README: all listed values are machine-learned estimates of what the stated method would give and should not be cited as calculations or measurements. Some random noise has been added.

Our estimated HSE estimate of the interstitial trapping energy (energy before capture minus energy after, neutral charge states throughout) for the defect in diamond-cubic Ge (Fd-3m) made by adding a single C interstitial to the vacancy-dopant cluster CV is 3.97 eV.
Question: For the Al_Si-Nb_Ge associate in zinc-blende Si0.5Ge0.5 (F-43m, cubic, ordered mixed crystal), what is the pairing energy (isolated defects minus complex) for neutral pair from neutral constituents in estimated HSE? Answer: 0.7 eV.
Next is Cl_i-S_i in silicon-I, where estimated HSE puts the binding energy (neutral pair from neutral constituents, energy released on pairing) at 0.2 eV.
Within the estimated HSE approximation, the sequential binding energy (energy with which the preformed neutral cluster holds one further neutral interstitial) for the P2V cluster in Si after capturing a single B interstitial takes the value 5.7 eV.
For the binding energy (positive if they attract) (between neutral defects) for the (Re$_{\mathrm{Si}}$–Cu$_{\mathrm{i}}$) defect complex in Si, the estimated HSE value is about 1.74 eV.
Applied to a defect pair of substitutional C and substitutional Fe in α-Ge, estimated HSE gives the complex binding energy (neutral defects, isolated defects minus complex) as about 0.82 eV.
System: Ni in an interstitial position complexed with Mn in an interstitial position (Niᵢ–Mnᵢ) in zinc-blende Si₀.₅Ge₀.₅ (No. 216, long-range-ordered alloy); functional: estimated HSE; binding energy (positive if they attract) (between neutral defects): about 0.83 eV.
The estimated HSE prediction for the pairing energy (neutral defects, positive if bound) of the complex formed by Mn in an interstitial position and Ag in an interstitial position in Ge is 1.0 eV.
The estimated HSE value of the binding energy (positive if they attract) (between neutral defects) for a Ta–W defect pair (Ta_{Si}–W_{i}) in zinc-blende Si0.5Ge0.5 (chemically ordered alloy) is about 1.4 eV.
For the defect in diamond cubic Si (Fd-3m) made by adding a single B interstitial to a complex of one vacancy and one Ge on adjoining lattice sites, the interstitial binding energy (relative to the existing neutral cluster and a distant neutral interstitial, positive if bound) expected from estimated HSE is 7.36 eV.
In estimated HSE, the cumulative binding energy associated with a vacancy decorated with one Be and one Sn on adjacent substitutional sites in diamond-cubic Ge (Fd-3m) (remark: all defects neutral) is 1.6 eV.
Estimated HSE puts the total binding energy (neutral cluster relative to all its separate neutral parts, positive if bound) for the vacancy-dopant cluster NBiV in Si at 4.64 eV.
For reference, the estimated HSE pair binding energy for neutral defects (positive means attraction) for the Pt–Ga complex (Ptᵢ–Ga_Ge) in zincblende GeSi (F4̄3m, ordered alloy phase) is 1.27 eV.
Our estimated HSE estimate of the interstitial detachment energy (cost of moving the added interstitial far from the cluster, all species neutral) for a vacancy decorated with one Al on adjacent substitutional sites in diamond-cubic germanium after capturing an extra N atom between lattice sites is about 3.21 eV.
